All results below come from a machine-learned surrogate that estimates what the named method would give; none is a calculation or measurement. Some random noise has been added.

The ML-predicted r2SCAN prediction for the interface segregation energy (referenced to the dopant inside the semiconductor, negative if the best interface site attracts it) of the Fe interstitial at an interface site in the Co/SiGe(110) stack (remark: an idealized interface) is -2.95 eV.
With exchange and correlation described by ML-predicted r2SCAN, the segregation energy (negative when the best interface site is more stable than a site inside the semiconductor) for the Ru interstitial at the plane of contact between LaRh3 and Si(111) (remark: an idealized interface) is -2.84 eV.
Checked the ML-predicted r2SCAN segregation energy (best interface site versus semiconductor bulk, negative values favour pile-up) for a substitutional Ga atom at the junction of EuSi2 and Si(001) (remark: an idealized interface) and got about -1.05 eV.
According to ML-predicted r2SCAN, the dopant segregation energy for the Sb-on-Si substitution at the Yb/Si(110) interface (remark: an idealized interface) equals about -1.55 eV.
The value we adopt for the ML-predicted r2SCAN segregation energy (final minus initial energy as the dopant leaves the semiconductor interior for the best interface site) of the Al interstitial at the NiSi/SiGe(110) interface (remark: an idealized interface) is -2.1 eV.
Note that the ML-predicted r2SCAN bulk-to-interface segregation energy for In substituting for Ge placed at the Mo3Si (A15)-on-Ge(001) interface (remark: an idealized interface) is -1.0 eV.
Note on interstitial Li at the interface of SiGe(001) with an overlayer of Cr3Ge (remark: an idealized interface): segregation energy (dopant energy at the best interface site minus that inside the semiconductor) with ML-predicted r2SCAN is -0.8 eV.
The ML-predicted r2SCAN number for the solute segregation energy (energy with the dopant at its preferred interface site less that with it in the semiconductor) of the vanadium interstitial at the interface of Be (hcp) on Si(110) (remark: an idealized interface) is about -1.9 eV.
For an extra S atom between lattice sites at the interface that Si(110) forms with YIn3 (relaxed from COD 1539399) (remark: an idealized interface), the segregation energy (energy change on moving the dopant from inside the semiconductor to its most stable interface site) expected from ML-predicted r2SCAN is about -3.7 eV.
The ML-predicted r2SCAN value of the interfacial segregation energy (energy at the preferred interface site, taking the semiconductor interior as zero) for the amorphous Ti0.8B0.2O1.63N0.18/SiGe(001) interface with a substitutional In atom (remark: an idealized interface; a learned potential made the glass) is -0.4 eV.
Checked the ML-predicted r2SCAN segregation energy per dopant atom for an extra Nb atom between lattice sites at the junction of Zr2Ag and Si(001) (remark: an idealized interface) and got -2.2 eV.
For an interface between NbS and Si(001) containing the Ti_i defect (remark: an idealized interface), the ML-predicted r2SCAN dopant segregation energy (best interface site relative to the semiconductor interior, negative if the interface is preferred) is about -1.6 eV.
System: the ScAl3/Si(110) heterointerface hosting In on the Si sublattice (remark: an idealized interface); functional: ML-predicted r2SCAN; segregation energy per dopant atom: -1.8 eV.
Going by ML-predicted r2SCAN, the segregation energy (negative when the best interface site is more stable than a site inside the semiconductor) for an extra Cl atom between lattice sites at the interface of amorphous Al2Ti2O7 on Si(001) (remark: an idealized interface; a learned potential made the glass) should be -4.7 eV.
The ML-predicted r2SCAN functional places the energy of segregation (dopant at the optimal interface site minus dopant in the semiconductor) for the Al-on-Ge substitution located at the Ge(001)/Pt3Si boundary (remark: an idealized interface) at -1.0 eV.
Density functional theory with ML-predicted r2SCAN puts the energy of segregation (dopant at the optimal interface site minus dopant in the semiconductor) for the Ti/SiGe(110) interface with the Ta_i defect (remark: an idealized interface) at about -3.9 eV.
